# Learned estimates of DFT results for known or invented materials (not calculations)

Task: estimate the ML-HSE06 + spin-orbit coupling result for the In0.9375Al0.0625As0.875Sb0.125/AlGaAs (Al fraction 0.9375) interface, strained to GaAs (001).
Answer: estimated Eg(first layer) 0.278 eV

Task: estimate the ML-HSE06 + spin-orbit coupling result for the In0.25Al0.1875Ga0.5625As/AlAsP (P fraction 0.4375) interface, strained to GaAs (110).
Answer: estimated Eg(first layer) 1.28 eV

Task: estimate the ML-HSE06 + spin-orbit coupling result for the AlGaP (Al fraction 0.0625)/In0.1875Al0.6875Ga0.125P interface, strained to GaP (001).
Answer: estimated Eg(first layer) 2.24 eV

Q: What does ML-HSE06 + spin-orbit coupling give for GaAs0.1875P0.8125/Ge on GaP(110)?
A: The estimated Eg(first layer) is 1.94 eV.

Task: estimate the ML-HSE06 + spin-orbit coupling result for the Cd0.625Mg0.375S0.8125Te0.1875/AlP interface, strained to InP (001).
Answer: estimated Eg(first layer) 2.06 eV

Q: What does ML-HSE06 + spin-orbit coupling give for the Ge/In0.0625Al0.625Ga0.3125As0.9375Sb0.0625 interface, strained to GaAs (001)?
A: The estimated Eg(first layer) is 0.73 eV.

Task: estimate the ML-HSE06 + spin-orbit coupling result for the In0.1875Ga0.8125As0.625P0.375/GaAs interface, strained to InP (001).
Answer: estimated Eg(first layer) 0.85 eV

Task: estimate the ML-HSE06 + spin-orbit coupling result for the In0.875Ga0.125As0.125P0.875/MgSeTe (Te fraction 0.5625) interface, strained to InP (001).
Answer: estimated Eg(first layer) 1.25 eV

Task: estimate the ML-HSE06 + spin-orbit coupling result for the AlGaAs (Al fraction 0.625)/Si interface, strained to Ge (110).
Answer: estimated Eg(first layer) 1.88 eV

Task: estimate the ML-HSE06 + spin-orbit coupling result for the InGaAs (In fraction 0.625)/In0.25Al0.75As0.8125Sb0.1875 interface, strained to InP (001).
Answer: estimated Eg(first layer) 0.526 eV

Task: estimate the ML-HSE06 + spin-orbit coupling result for Si0.46875Ge0.4375Sn0.09375/ZnS0.375Se0.625 on GaP0.625Sb0.375(001).
Answer: estimated Eg(first layer) 0.80 eV

Q: What does ML-HSE06 + spin-orbit coupling give for the In0.5625Ga0.4375As0.75Sb0.25/AlAsSb (Sb fraction 0.5625) interface, strained to InP (001)?
A: The estimated Eg(first layer) is 0.339 eV.

Q: What does ML-HSE06 + spin-orbit coupling give for the GaAsSb (Sb fraction 0.5625)/CdMgS (Cd fraction 0.625) interface, strained to Si0.375Ge0.625 (001)?
A: The estimated Eg(first layer) is 0.77 eV.

Q: What does ML-HSE06 + spin-orbit coupling give for the InGaAs (In fraction 0.4375)/GaAsSb (Sb fraction 0.9375) interface, strained to InP (001)?
A: The estimated Eg(first layer) is 0.63 eV.

Q: What does ML-HSE06 + spin-orbit coupling give for In0.125Ga0.875As0.1875Sb0.8125/Cd0.125Mg0.875Se on Zn0.25Cd0.75Se(001)?
A: The estimated Eg(first layer) is 0.487 eV.

Task: estimate the ML-HSE06 + spin-orbit coupling result for the InGaAs (In fraction 0.6875)/ZnSe interface, strained to GaAs (110).
Answer: estimated Eg(first layer) 0.528 eV

Q: What does ML-HSE06 + spin-orbit coupling give for the ZnSe/GaAsP (P fraction 0.25) interface, strained to GaP (001)?
A: The estimated Eg(first layer) is 2.28 eV.

Q: What does ML-HSE06 + spin-orbit coupling give for Al0.375Ga0.625As/Zn0.5625Mg0.4375S0.625Se0.375 on GaAs(110)?
A: The estimated Eg(first layer) is 1.84 eV.

Q: What does ML-HSE06 + spin-orbit coupling give for the InAlP (In fraction 0.5625)/Ge interface, strained to ZnSe (001)?
A: The estimated Eg(first layer) is 2.19 eV.

Task: estimate the ML-HSE06 + spin-orbit coupling result for In0.1875Ga0.8125As/Si0.5Ge0.5 on Ge(110).
Answer: estimated Eg(first layer) 1.03 eV

Q: What does ML-HSE06 + spin-orbit coupling give for the InGaAs (In fraction 0.75)/CdMgS (Cd fraction 0.6875) interface, strained to Zn0.3125Cd0.6875Se (001)?
A: The estimated Eg(first layer) is 0.435 eV.

Task: estimate the ML-HSE06 + spin-orbit coupling result for the InGaAs (In fraction 0.3125)/GaAsP (P fraction 0.5625) interface, strained to In0.375Ga0.625As (001).
Answer: estimated Eg(first layer) 0.74 eV

Task: estimate the ML-HSE06 + spin-orbit coupling result for the InAlAs (In fraction 0.5)/InAlAs (In fraction 0.25) interface, strained to InSb (001).
Answer: estimated Eg(first layer) 0.238 eV

Q: What does ML-HSE06 + spin-orbit coupling give for the InAlAs (In fraction 0.4375)/InAlP (In fraction 0.75) interface, strained to Si (110)?
A: The estimated Eg(first layer) is 0.78 eV.